# A fitted model's guesses for materials that may not exist

Pb(111) on top of spinel-type MgGa2O4(001) | ML-r2SCAN+rVV10 (remark: this method failed a lab check) | work of separation 0.4 J/m^2
interface of Zn0.5Mg0.5S0.125Se0.875 with InGaP (In content 62.5%), pseudomorphic on InP(110) | ML-HSE06 + spin-orbit coupling (remark: this method failed a lab check) | VBO (Zn0.5Mg0.5S0.125Se0.875 − In0.625Ga0.375P) -1.0 eV